Machine-learning estimates, not calculations

bixbyite In2O3, Ti_In substitutional defect adjacent to the Mn_i defect by ML-HSE06 => binding energy of the +2 complex -0.07 eV
HfZrO4 in Pc, Re substituting for Hf paired with Si substituting for Zr at nearest-neighbour distance, an ordered alloy by ML-HSE06 => binding energy of the complex formed via Re_Hf(+3) + Si_Zr(0) → Re_Hf–Si_Zr(+3) 0.77 eV